Estimated by a model fitted to DFT

{"compound": "Pm-3m SmRh(111) on P63/mmc WSe2(0001)", "method": "ML-estimated r²SCAN+rVV10", "remark": "this method failed a lab check: work of separation", "work of separation [J/m²]": 1.16}
{"compound": "TiAl3(112)/Ti5Te4(100) junction", "method": "ML-estimated r²SCAN+rVV10", "work of separation [J/m²]": 0.95}
{"compound": "Pd(111)/ScTe(10-10) junction", "method": "ML-estimated r²SCAN+rVV10", "work of separation [J/m²]": 1.94}
{"compound": "TaNi2(110)/hexagonal CdSe(11-20) junction", "method": "ML-estimated r²SCAN+rVV10", "remark": "this method failed a lab check: work of separation", "work of separation [J/m²]": 1.75}
{"compound": "Nb5Te4(110)/ZrRu(110) junction", "method": "ML-estimated r²SCAN+rVV10", "work of separation [J/m²]": 1.89}
{"compound": "Fm-3m Cu(110) on C2/m TaTe2(20-1)", "method": "ML-estimated r²SCAN+rVV10", "work of separation [J/m²]": 1.24}
{"compound": "ScCl3(0001)/BiNbO4(010) junction", "method": "ML-estimated r²SCAN+rVV10", "work of separation [J/m²]": 0.16}
{"compound": "TiH2(101)/NdCd(100) junction", "method": "ML-estimated r²SCAN+rVV10", "work of separation [J/m²]": 1.95}
{"compound": "TiSb2(101)/Nb3Au(110) junction", "method": "ML-estimated r²SCAN+rVV10", "work of separation [J/m²]": 3.1}
{"compound": "Pm-3m CsBr(100) on R3m RbIO3(11-20)", "method": "ML-estimated r²SCAN+rVV10", "work of separation [J/m²]": 0.28}
{"compound": "P(010)/monoclinic ZrO2(111) junction", "method": "ML-estimated r²SCAN+rVV10", "work of separation [J/m²]": 0.31}
{"compound": "Hf-terminated SrHfO3(101)–AgMg(110) interface", "method": "ML-estimated r²SCAN+rVV10", "remark": "this method failed a lab check: a work of adhesion's change between two substrates", "work of separation [J/m²]": 1.13}
{"compound": "WSi2(101)/ThSe(100) junction", "method": "ML-estimated r²SCAN+rVV10", "work of separation [J/m²]": 2.44}
{"compound": "Fm-3m Pt(100) on I-42d MgGeP2(100)", "method": "ML-estimated r²SCAN+rVV10", "remark": "this method failed a lab check: work of separation", "work of separation [J/m²]": 3.58}
{"compound": "Pm-3m HoRh(110) on R-3m Sb(0001)", "method": "ML-estimated r²SCAN+rVV10", "work of separation [J/m²]": 1.71}
{"compound": "Cmcm VB(010) on Fm-3m PbS(110)", "method": "ML-estimated r²SCAN+rVV10", "remark": "this method failed a lab check: work of separation", "work of separation [J/m²]": 2.15}
{"compound": "Ti2GaN(0001)/Be(10-10) junction", "method": "ML-estimated r²SCAN+rVV10", "work of separation [J/m²]": 4.63}
{"compound": "WC(10-10)/AlSb(110) junction", "method": "ML-estimated r²SCAN+rVV10", "remark": "this method failed a lab check: work of separation", "work of separation [J/m²]": 1.69}
{"compound": "AgYTe2(100)/TiS3(10-1) junction", "method": "ML-estimated r²SCAN+rVV10", "work of separation [J/m²]": 0.23}
{"compound": "Ta(110) on ZnO(10−10) (wurtzite structure)", "method": "ML-estimated r²SCAN+rVV10", "remark": "this method failed a lab check: a work of adhesion's change between two substrates", "work of separation [J/m²]": 2.77}
{"compound": "XeF4(10-2)/ZnSe(110) junction", "method": "ML-estimated r²SCAN+rVV10", "work of separation [J/m²]": 0.67}
{"compound": "Cmcm YGe3(001) on Pm-3m LaPd3(100)", "method": "ML-estimated r²SCAN+rVV10", "work of separation [J/m²]": 3.26}
{"compound": "tetragonal MoO2(101)/AlNbO4(20-1) junction", "method": "ML-estimated r²SCAN+rVV10", "remark": "this method failed a lab check: work of separation", "work of separation [J/m²]": 1.12}
{"compound": "Fm-3m Co2FeAl(100) on Fm-3m Ir(110)", "method": "ML-estimated r²SCAN+rVV10", "work of separation [J/m²]": 5.17}
{"compound": "MgF2(100)–CuZn(110) interface", "method": "ML-estimated r²SCAN+rVV10", "remark": "this method failed a lab check: a work of adhesion's change between two substrates", "work of separation [J/m²]": 0.28}
{"compound": "Ti3AlC(111)/NaBr(110) junction", "method": "ML-estimated r²SCAN+rVV10", "remark": "this method failed a lab check: work of separation", "work of separation [J/m²]": 0.8}
{"compound": "Ag(111)/FeAl3Si2(001) junction", "method": "ML-estimated r²SCAN+rVV10", "work of separation [J/m²]": 2.27}
{"compound": "WB2(10-12)/BaZnF4(110) junction", "method": "ML-estimated r²SCAN+rVV10", "remark": "this method failed a lab check: work of separation", "work of separation [J/m²]": 1.31}
{"compound": "PdAs2(100)/HgIn(10-14) junction", "method": "ML-estimated r²SCAN+rVV10", "work of separation [J/m²]": 1.36}
{"compound": "Sn-terminated Zr2SnC(0001)–Al(111) interface", "method": "ML-estimated r²SCAN+rVV10", "remark": "this method has passed no lab check, and failed one on pairs that react", "work of separation [J/m²]": 1.84}
{"compound": "Ti3AlC2(0001)/CuGaS2(101) junction", "method": "ML-estimated r²SCAN+rVV10", "remark": "this method failed a lab check: work of separation", "work of separation [J/m²]": 3.22}
{"compound": "AgGaS2(101)/ZnCN2(110) junction", "method": "ML-estimated r²SCAN+rVV10", "work of separation [J/m²]": 1.07}